Ba₈Te₄As₃P₆ (Cmcm, #63)
functional: ML-r2SCAN+rVV10
remark: without LO-TO splitting
highest-frequency Γ mode without LO–TO splitting: 509 1/cm

cubic hafnium oxide (111) grown on AlB2-type yttrium disilicide (10-11)
functional: ML-r2SCAN+rVV10
remark: this method failed a lab check
interface separation energy: 1.11 J m-2

Al₂AgNa₉K₂As₆ (P1, #1)
functional: ML-r²SCAN
B0: 26.6 GPa

amorphous aluminum silicon yttrium hafnium oxide (Si/(Al+Si+Y+Hf) = 0.17, Y/(Al+Si+Y+Hf) = 0.07, Hf/(Al+Si+Y+Hf) = 0.06)
functional: ML-r²SCAN
remark: a learned potential made the glass
zero-frequency dielectric constant: 8.9